Properties predicted by machine learning for possibly hypothetical materials (not simulated directly).

When the crystalline HfPtC₂/Al₂O₃ interface is calculated with ML-r²SCAN (remark: a learned potential made the glass; this method failed a lab check), the effective work function is 4.38 eV.
We ran ML-r²SCAN on the Tl₃Zr/SiO₂ interface (remark: a learned potential made the glass; this method failed a lab check) and found that its effective work function is 3.81 eV.
When the Au₃Al/ZrO₂ interface, with 7 interfacial O atoms per nm² is calculated with ML-r²SCAN (remark: a learned potential made the glass; this method failed a lab check), the effective work function is 5.03 eV.
When the largely disordered Ca₃Sc/Al₂O₃ interface, with 2 interfacial O atoms per nm² is calculated with ML-r²SCAN (remark: a learned potential made the glass; this method failed a lab check), the effective work function is 3.18 eV.
We ran ML-r²SCAN on crystalline Ti3WN4 on amorphous HfO2 (remark: a learned potential made the glass; this method failed a lab check) and found that its effective work function is 3.70 eV.
When the Cu₃La/Al₂O₃ interface, with 7 interfacial O atoms per nm² is calculated with ML-r²SCAN (remark: a learned potential made the glass; this method failed a lab check), the effective work function is 3.76 eV.
When the Mn₃W/ZrO₂ interface is calculated with ML-r²SCAN (remark: a learned potential made the glass; this method failed a lab check), the effective work function is 4.16 eV.
We ran ML-r²SCAN on the crystalline Re/HfSiO₄ interface (remark: a learned potential made the glass; this method failed a lab check) and found that its effective work function is 4.65 eV.
When the largely disordered PbW/HfO₂ interface, with 2 interfacial O atoms per nm² is calculated with ML-r²SCAN (remark: a learned potential made the glass; this method failed a lab check), the effective work function is 4.31 eV.
When the crystalline W₃VN₄/ZrO₂ interface is calculated with ML-r²SCAN (remark: a learned potential made the glass; this method failed a lab check), the effective work function is 3.86 eV.
When the BaTa/HfO₂ interface is calculated with ML-r²SCAN (remark: a learned potential made the glass; this method failed a lab check), the effective work function is 3.26 eV.
We ran ML-r²SCAN on Al3Sc on amorphous SiO2 (remark: a learned potential made the glass; this method failed a lab check) and found that its effective work function is 3.79 eV.
We ran ML-r²SCAN on TiAg on amorphous ZrO2 (remark: a learned potential made the glass; this method failed a lab check) and found that its effective work function is 3.77 eV.
We ran ML-r²SCAN on the crystalline Ba₃AuN₄/HfO₂ interface, with 7 interfacial O atoms per nm² (remark: a learned potential made the glass; this method failed a lab check) and found that its effective work function is 4.21 eV.
We ran ML-r²SCAN on the TaGa/ZrO₂ interface (remark: a learned potential made the glass; this method failed a lab check) and found that its effective work function is 4.05 eV.
We ran ML-r²SCAN on the PdTa/ZrO₂ interface (remark: a learned potential made the glass; this method failed a lab check) and found that its effective work function is 4.10 eV.
We ran ML-r²SCAN on Cd3Be on amorphous SiO2 (remark: a learned potential made the glass; this method failed a lab check) and found that its effective work function is 3.80 eV.
When ZnSn on amorphous ZrO2 with 2 O/nm² between them is calculated with ML-r²SCAN (remark: a learned potential made the glass; this method failed a lab check), the effective work function is 4.32 eV.
When the crystalline MoTc/SiO₂ interface is calculated with ML-r²SCAN (remark: a learned potential made the glass; this method failed a lab check), the effective work function is 4.26 eV.
We ran ML-r²SCAN on Pt3Fe on amorphous Al2O3 with 4.5 O/nm² between them (remark: a learned potential made the glass; this method failed a lab check) and found that its effective work function is 6.06 eV.
We ran ML-r²SCAN on the TiOs/SiO₂ interface (remark: a learned potential made the glass; this method failed a lab check) and found that its effective work function is 3.88 eV.
When Sc3Mg on amorphous HfO2 is calculated with ML-r²SCAN (remark: a learned potential made the glass; this method failed a lab check), the effective work function is 3.32 eV.
When the crystalline Hf₃Al/Al₂O₃ interface, with 7 interfacial O atoms per nm² is calculated with ML-r²SCAN (remark: a learned potential made the glass; this method failed a lab check), the effective work function is 3.44 eV.
We ran ML-r²SCAN on the crystalline Ru₃Al/SiO₂ interface (remark: a learned potential made the glass; this method failed a lab check) and found that its effective work function is 4.55 eV.